Estimates, from a fitted model

For each compound: ML-estimated fundamental band gap [eV]; ML-estimated Young's modulus [GPa]; ML-estimated Debye θ [K]; ML-estimated volume per atom [Å^3]; ML-estimated thermal conductivity [W m⁻¹ K⁻¹]
Cu6PS4.92Se0.08Br | 2.15 69 277 17.63 0.87
K2MgTe2 | 3.17 20 159 37.1 1.14
Be0.92Zn0.08O | 8.47 300 1024 7.53 25.0
Li2Mg0.92Cd0.08TiO4 | 3.90 200 689 9.20 3.17
CsSb7Se11 | 1.11 34 166 28.9 0.63
Sr0.15Mn0.85O2 (Pnma) | 1.31 130 482 11.31 3.77
BeZn0.2SiP1.8 | 1.94 160 622 16.69 18.4
GeS0.18Se0.82 | 1.24 48 229 22.4 1.34